Estimates, from a fitted model

For each compound: ML-estimated band gap [eV]; ML-estimated bulk modulus [GPa]; ML-estimated melting temperature [K]
Cd2GdInSe5 1.86, 48, 1283
RuS1.94Se0.01 1.37, 190, 1919
La0.97Al0.03GaFe2O6 2.16, 170, 1721
Rb4SiPbBr10 3.17, 12, 726
Cs19 H19 In4 N4 Se19 Zn7 2.52, 19, 775
Li2ZnSiS4 3.96, 51, 1265
orthorhombic Cd1 F1 Sb1 Se2 [Pnma] 1.78, 35, 886
Ba2CoNiSe4 (barium cobalt nickel selenide) 0.72, 42, 1371